Estimates, from a fitted model

For each compound: ML-estimated atomic volume Ω [Å³]; ML-estimated polycrystalline shear modulus [GPa]; ML-estimated room-temperature thermal conductivity [W/m·K]
NaNi2O2 (I4/mmm, tetragonal) = 11.20 41.5 11
Eu5Te2Cl3O10 = 16.51 34.7 2.6
CaIn0.4La0.6MnRuO6 = 11.77 65 2.3
Ba2HoTaO6 = 15.05 88 3.2
Sn2Cd6SH5PO7 = 14.70 20.3 1.1
Sr2Pb2DyNi3O8 = 13.69 58 1.8
RuGe2As2 (P4_2mc, tetragonal) = 17.83 71 4.9
K2CuCl4 = 26.9 7.6 1.2
Mg2Sb2O7 = 11.05 91 4.7
Pr9H8Cl2N2OS = 17.45 38.1 6.3
Ca2ZnCuO4 = 12.27 54 4.0
MoC4O4F = 14.82 10.2 4.7
Na2Sn0.5Ge0.5Si4O11 = 12.11 48.9 2.7
BaHfF6 = 14.55 25.3 2.1
CoK3Se3 = 30.9 8.3 0.9
CaLaNiO4 = 12.43 64 2.6
Tl4GeSe3 = 28.4 11.9 0.43
Ca3CdN2S = 18.58 44.9 3.1
Al2Ba5Er2HfO13 = 15.81 58 1.5
Hf3Co5B2 = 12.29 115 24
B5O10Sm0.08Tb0.92Zn = 9.10 86 5.0
Pt2RhI2 = 23.4 20.3 11
Ba3Er2Cr9O24 = 12.56 53 2.1
Pr2HoGa4 = 23.4 42.3 9
Cs3Nb3B2O12 = 14.57 48.5 1.6
Zr6MnI12 = 32.4 14.8 1.4
Sm2Hf0.2Zr1.8O7 = 13.56 88 1.7
SnS3O8 = 15.06 11.4 2.2
BaTi2CuO6 = 11.96 64 2.1
H16NiGe4V6N4O14 = 10.16 29.9 2.7
NdSeBrO3 = 18.52 22.5 1.4
PbS2C6Br4 = 23.2 5.4 1.3